Surrogate-model predictions

Compound  Space group  System  Functional  Migration barrier [eV]
bulk 2H-MoS2  P63/mmc  diffusion of interstitial antimony, -1 charge state  estimated r2SCAN meta-GGA  1
α-quartz SiO2  P3221  diffusion of interstitial gallium, +1 charge state  ML-r2SCAN meta-GGA  0.29
wurtzite AlN  P63mc  diffusion of interstitial argon, neutral  ML-predicted r2SCAN meta-GGA  0.98
hexagonal La2O3  P-3m1  diffusion of interstitial bromine, +1 charge state  ML-HSE06 hybrid DFT  1.06
ZnTe  F-43m  S migration by the vacancy mechanism, zinc-blende, on Te's site, paired with a vacancy of Te, charge +2  ML-estimated HSE06 hybrid DFT  1.44
ZnS  F-43m  Ni migration by the interstitial mechanism, zinc-blende, charge +2  ML-HSE06 hybrid DFT  0.76
rhombohedral YOF  R-3m  diffusion of interstitial hafnium, +4 charge state  surrogate r2SCAN meta-GGA  2.34
diamond-cubic Ge  Fd-3m  diffusion of interstitial silicon, -2 charge state  ML-estimated r2SCAN meta-GGA  0.66